Estimates for ideal, clean interfaces

[surrogate r2SCAN+rVV10] ZrN(100) (Fm-3m)/LaMg(110) (Pm-3m) interface: work of separation per unit area = 1.91 J/m²
[surrogate r2SCAN+rVV10] Pm-3m CsBr(110) on R-3m Ge4As2Te7(0001): work of separation per unit area = 0.24 J/m²
[surrogate r2SCAN+rVV10] Fm-3m PtSn2(110) on P213 RhSi(110): work of separation per unit area = 2.13 J/m²
[surrogate r2SCAN+rVV10] Pd3S(111) (Cmcm)/W(100) (Im-3m) interface: work of separation per unit area = 5.06 J/m²
[surrogate r2SCAN+rVV10] Ru(10-11) (P63/mmc)/LuIr2(111) (Fd-3m) interface: work of separation per unit area = 4.83 J/m²
[surrogate r2SCAN+rVV10] SiO2(100) (P41212)/BaTe(100) (Fm-3m) interface: work of separation per unit area = 1.73 J/m²
[surrogate r2SCAN+rVV10] Sb2AsS2(20-1) (C2/m)/SrO(100) (Fm-3m) interface: work of separation per unit area = 0.52 J/m²
[surrogate r2SCAN+rVV10] Ga2O3(010) (β-gallia type) covered by La(001) (remark: this method failed a lab check: a work of adhesion's change between two substrates): interface separation energy = 3.2 J/m²
[surrogate r2SCAN+rVV10] Im-3m W(110) on P42/mnm FeGa3(101) (remark: this method failed a lab check: work of separation): work of separation per unit area = 3.91 J/m²
[surrogate r2SCAN+rVV10] KAs(001) (P212121)/CuGaO2(01-12) (R-3m) interface: work of separation per unit area = 0.57 J/m²
[surrogate r2SCAN+rVV10] HfMo2(100) (Fd-3m)/Nb3Te(100) (Pm-3n) interface: work of separation per unit area = 5.28 J/m²
[surrogate r2SCAN+rVV10] Ti3InN(100) (Pm-3m)/ZnTe(110) (F-43m) interface (remark: this method failed a lab check: work of separation): work of separation per unit area = 1.5 J/m²
[surrogate r2SCAN+rVV10] P-62m TaN(10-11) on I41/a SrMoO4(001) (remark: this method failed a lab check: work of separation): work of separation per unit area = 1.56 J/m²
[surrogate r2SCAN+rVV10] Fm-3m PbSe(100) on I-4 BPO4(100): work of separation per unit area = 0.29 J/m²
[surrogate r2SCAN+rVV10] SrPd2(110) (Fd-3m)/TmIn3(110) (Pm-3m) interface: work of separation per unit area = 2.62 J/m²
[surrogate r2SCAN+rVV10] P-3m1 Ti2O(10-10) on 4H SiC(10-10) (remark: this method failed a lab check: work of separation): work of separation per unit area = 4.85 J/m²
[surrogate r2SCAN+rVV10] Ni3P(110) (I-4)/YH2(110) (Fm-3m) interface: work of separation per unit area = 2.15 J/m²
[surrogate r2SCAN+rVV10] K(110) on OsO2(101) (rutile structure) (remark: this method has passed no lab check, and failed one on pairs that react): interface separation energy = 1.16 J/m²
[surrogate r2SCAN+rVV10] rhombohedral MoB2-structured MoB2(10−14) covered by Pb(001) (remark: this method has passed no lab check, and failed one on pairs that react): interface separation energy = 1.62 J/m²
[surrogate r2SCAN+rVV10] CuAl2(110) (I4/mcm)/BaZrO3(100) (Pm-3m) interface (remark: this method failed a lab check: work of separation): work of separation per unit area = 1.39 J/m²
[surrogate r2SCAN+rVV10] MgAg(100) (Pm-3m)/PrN(100) (Fm-3m) interface (remark: this method failed a lab check: work of separation): work of separation per unit area = 1.12 J/m²
[surrogate r2SCAN+rVV10] Pt3Si(11-1) (C2/m)/Co2FeAl(110) (Fm-3m) interface: work of separation per unit area = 3.99 J/m²
[surrogate r2SCAN+rVV10] Fm-3m Pt(100) on I-42d SiO2(110) (remark: this method failed a lab check: work of separation): work of separation per unit area = 1.68 J/m²
[surrogate r2SCAN+rVV10] W(100) (Im-3m)/Fe3Al2Si4(021) (Cmcm) interface: work of separation per unit area = 4.73 J/m²
[surrogate r2SCAN+rVV10] rock salt-structured KCl(001) covered by Pb(111) (remark: this method failed a lab check: a work of adhesion's change between two substrates): interface separation energy = 0.23 J/m²
[surrogate r2SCAN+rVV10] MnSb(10-11) (P63/mmc)/LaSe(100) (Fm-3m) interface: work of separation per unit area = 1.65 J/m²
[surrogate r2SCAN+rVV10] KDyS2(10-14) (R-3m)/BiInO3(110) (Pna21) interface: work of separation per unit area = 0.86 J/m²
[surrogate r2SCAN+rVV10] Zr5Al3C(10-11) (P63/mcm)/PbBr2(001) (Pnma) interface (remark: this method failed a lab check: work of separation): work of separation per unit area = 1.44 J/m²
[surrogate r2SCAN+rVV10] P-3m1 TiS2(0001) on R-3m CuRhO2(10-14): work of separation per unit area = 0.41 J/m²
[surrogate r2SCAN+rVV10] HfO2(001) (tetragonal zirconia type) covered by Sb(0001) (remark: this method failed a lab check: a work of adhesion's change between two substrates): interface separation energy = 0.33 J/m²
[surrogate r2SCAN+rVV10] ZrTe(11-20) (P-6m2)/KO(111) (Cmce) interface (remark: this method failed a lab check: work of separation): work of separation per unit area = 0.3 J/m²
[surrogate r2SCAN+rVV10] Zr2Si(101) (I4/mcm)/AlInN2(010) (Pmc21) [wurtzite (10-10)] interface (remark: this method failed a lab check: work of separation): work of separation per unit area = 2.97 J/m²